Surrogate-model predictions

Calculations on Sc on Si's site next to Sn on C's site in 4H-SiC with ML-predicted HSE06 yield a binding energy, neutral complex from neutral partners of 1.09 eV.